Surrogate-model predictions for possibly hypothetical materials (not first-principles results).

BaZn3Al2 in Cmcm, orthorhombic
functional: ML-r2SCAN
visible transmittance T_vis at a film thickness of 10 nm: 13.7 %

AuZrB4 in Immm
functional: ML-r2SCAN
visible transmittance T_vis at a film thickness of 10 nm: 30.0 %

BaCu3Al2 in Cmcm, orthorhombic
functional: ML-r2SCAN
visible transmittance T_vis at a film thickness of 10 nm: 27.2 %

ScSn5N4 in C2/m, monoclinic
functional: ML-r2SCAN
visible transmittance T_vis at a film thickness of 10 nm: 34.4 %

LaNiAl9 in P63/mmc, hexagonal
functional: ML-r2SCAN
visible transmittance T_vis at a film thickness of 10 nm: 13.3 %

V5GaC2 in Ama2, orthorhombic
functional: ML-r2SCAN
visible transmittance T_vis at a film thickness of 10 nm: 19.1 %

Ta2Tl3Ge3S8O2 in P-6m2, hexagonal
functional: ML-r2SCAN+rVV10
visible transmittance T_vis at a film thickness of 10 nm: 63.3 %

Ti2Sc3Ge6 in Cmmm, orthorhombic
functional: ML-r2SCAN
visible transmittance T_vis at a film thickness of 10 nm: 22.6 %

Ba4Al2Ni6PdRh7 in P-4m2, tetragonal
functional: ML-r2SCAN
visible transmittance T_vis at a film thickness of 10 nm: 25.6 %

Sr24Bi4As6N3O2 in I4/mmm, tetragonal
functional: ML-r2SCAN+rVV10
visible transmittance T_vis at a film thickness of 10 nm: 65.7 %

Mo2Rh2Ir in C2/c, monoclinic
functional: ML-r2SCAN
visible transmittance T_vis at a film thickness of 10 nm: 8.42 %

As14InGa in P4/mmm, tetragonal
functional: ML-r2SCAN
visible transmittance T_vis at a film thickness of 10 nm: 14.1 %